Estimates from a network trained on simulations

CoTaF6 (Fm-3m), Co and Ta on each other's sites, charge: 0 / ML-r²SCAN+U / site-exchange energy for two neighboring atoms: 2.59 eV
CaCd2P2(0001) covered by TiW(100) [bcc (100)] / ML-r²SCAN+rVV10 with HSE06 band edges (remark: this method failed a lab check) / n-type barrier height: 0.54 eV
monolayer SnS2 on Al(111) / ML-r²SCAN+rVV10 / W_ad (unrelaxed): 6.66 J/m²
Y8As3PS4(0001) slab (R-3m) / ML-r2SCAN / surface energy: 1.35 J/m²